Surrogate-model predictions

Calculations on the Mg_Si–Oᵢ center in α-quartz SiO₂ with ML-predicted hybrid DFT (HSE06) (remark: shallow levels aren't counted) yield an E_CBM - E(-2/-4) of 1.91 eV.
Calculations on the P_Si–Siᵢ center in Si with ML-estimated hybrid DFT (HSE06) (remark: shallow levels aren't counted) yield an E_CBM - E(+3/+1) of 1.11 eV.
With ML-predicted hybrid DFT (HSE06), we obtain for the Sn_C–Zn_C center in cubic diamond (C) (remark: shallow levels aren't counted) an E_CBM - E(0/-1) of 0.79 eV.
Calculations on the Coᵢ–Hᵢ center in 2H-MoS₂ with surrogate hybrid DFT (HSE06) (remark: shallow levels aren't counted) yield an E_CBM - E(+2/0) of 1.01 eV.